Pd2Ni2La3Ge4 (space group Immm, orthorhombic) / ML-r²SCAN / ratio of absorption cross-section to particle volume for a small sphere suspended in water at wavelengths of 400 to 700 nm 18.3 μm²/μm³